Within ML-RPBE, the (001) surface of ScNi5Zn7 in Imm2 is found to have an oxygen adsorption energy calculated with the RPBE functional of -0.94 eV.